orthorhombic calcium yttrium sulfide (CaY2S4) [Pnma], at 300 K / ML-r²SCAN / κ_lat (grain size 100 nm) 2.28 W m-1 K-1
monoclinic CaCu(TeO3)2 [P2/c], at 300 K / ML-r²SCAN / κ_lat (grain size 100 nm) 1.82 W m-1 K-1
monoclinic Sc2Fe(PO4)3 [C2/c], at 300 K / ML-r2SCAN+U / κ_lat (grain size 100 nm) 2.36 W m-1 K-1
Ag2CdGeS4 [Pna21], at 300 K / ML-r²SCAN / κ_lat (grain size 100 nm) 0.429 W m-1 K-1
BaSc2TePd2O8 [C2/c], at 300 K / ML-r²SCAN / κ_lat (grain size 100 nm) 2.87 W m-1 K-1
monoclinic potassium aluminum double tungstate (KAlW2O8) [P2/m], at 300 K / ML-r²SCAN / κ_lat (grain size 100 nm) 1.92 W m-1 K-1
trigonal BaMoSbO6 [P312], at 300 K / ML-r2SCAN+U / κ_lat (grain size 100 nm) 2.51 W m-1 K-1
orthorhombic potassium niobium telluride (K3NbTe4) [Pnma], at 300 K / ML-r2SCAN+rVV10 / κ_lat (grain size 100 nm) 0.330 W m-1 K-1
monoclinic Sm2ZrBe4Se5S5 [Cc], at 300 K / ML-r²SCAN / κ_lat (grain size 100 nm) 1.37 W m-1 K-1
Sr3Ca3Ag2Sb2O12 [Pmm2], at 300 K / ML-r²SCAN / κ_lat (grain size 100 nm) 1.46 W m-1 K-1
CdNiGeO4 [P4122], at 300 K / ML-r2SCAN+U / κ_lat (grain size 100 nm) 5.2 W m-1 K-1
orthorhombic SiSbS2Cl [Cmcm], at 300 K / ML-r²SCAN / κ_lat (grain size 100 nm) 1.75 W m-1 K-1
orthorhombic ordered Al2Si0.75Ge0.25Se [P222_1], at 300 K / ML-r2SCAN+rVV10 / κ_lat (grain size 100 nm) 6.9 W m-1 K-1
triclinic Mg9Ga2Ge6As3P13 [P-1], at 300 K / ML-r²SCAN / κ_lat (grain size 100 nm) 4.34 W m-1 K-1
orthorhombic calcium difluoride (CaF2) [Amm2], at 300 K / ML-r2SCAN+rVV10 / κ_lat (grain size 100 nm) 3.95 W m-1 K-1
orthorhombic calcium gallium oxide (CaGa4O7) [Pmn2_1], at 300 K / ML-r²SCAN / κ_lat (grain size 100 nm) 1.59 W m-1 K-1